# Estimates from a network trained on simulations for real and hypothetical materials

ML-r2SCAN+rVV10 gives Pd(001) on top of Si-terminated Ti3SiC2(0001) a film–substrate separation of 1.60 Å.

ML-r2SCAN+rVV10 predicts that C6H8Cl2N4O8 in Cm has a ν of 0.309.